Compound	Space group	System	Functional	Remark	Result
Sr3Mn2RuO9	#73	-	ML-r2SCAN+U	-	energy of formation -2.42 eV per atom
In0.3125Ga0.6875As0.3125Sb0.6875/GaSb0.9375As0.0625 heterojunction, (001) orientation, at the in-plane lattice constant of AlSb	-	-	ML-HSE06 + spin-orbit coupling	this method failed a lab check	hole barrier from the first layer into the second -0.09 eV
La2O2Te	#139	chlorine substitutional on oxygen (Cl(O)), in the growth that favours it most	ML-r2SCAN with HSE06 band edges	further charges may be stable	formation energy with Fermi level in mid gap 1.13 eV
CaTiO3(001) (Pnma)/AgGaTe2(110) (I-42d)	-	-	ML-r2SCAN+rVV10 with HSE06 band edges	-	valence offset (film less substrate) -3.14 eV
Y8Zn4In27Ag9	#99	-	ML-DFT (r2SCAN)	-	predicted band gap 0.00 eV
HfNb4Sn3O16	#12	-	ML-r2SCAN+U and HSE06	-	electronic permittivity 5.23
CsZr2GaNi2SnBi2	#2	-	ML-DFT (r2SCAN)	-	static permittivity 20.8
Mo3Ga on β-Ga2O3(001)	-	-	ML-r2SCAN with HSE06 band edges	this method failed a lab check	electron barrier 0.62 eV